Predictions of a model fitted to DFT.

Crystal; Space group; System; Method; Remark; Result
Cu₃AsSe₃; R3c, no. 161; (11-20) surface; ML-r2SCAN meta-GGA; -; surface energy 0.29 J/m²
Cu₂Sn₂Si₃P₆; P-1, no. 2; -; ML-r2SCAN meta-GGA; -; bulk modulus 68 GPa
Ti4Ag4AsP7O32; C2/m; -; ML-r²SCAN+U; -; mean electron mass 7.8 electron masses
TaPt₂B; P3m1, no. 156; -; ML-r2SCAN meta-GGA; -; bulk modulus 262 GPa
FeScRhS₄; Imma, no. 74; -; ML-r2SCAN meta-GGA; without LO-TO splitting; top optical phonon 374 cm⁻¹
K₂Sr₃Br₈; C2, no. 5; (11-2) surface; ML-r²SCAN+rVV10; -; ionization potential 6.61 eV
NiCd4Te8; P63/mmc; -; ML-r2SCAN meta-GGA; -; energy of formation -0.23 eV per atom
Zn₂InTaN₄; Pmn2₁, no. 31; (010) surface, from the bulk band edges; ML-r2SCAN meta-GGA; -; ionization potential 5.83 eV
Co2GeO3; P-1; -; ML-r²SCAN+U; -; shear modulus 33.1 GPa
LaOs₂/Si(111) contact; -; -; ML-r²SCAN with HSE06 band edges; this method failed a lab check; electron barrier 0.39 eV
a-Zr₂₄Sb₄₇Se₇S₂₂; -; -; ML-r²SCAN+rVV10; a learned potential made the glass; Young's modulus 43.7 GPa
Ba₂Ga₈SiC; P-1, no. 2; neutral V_Ga, gallium chemical potential at its upper limit; ML-DFT (PBEsol); -; defect formation energy 0.69 eV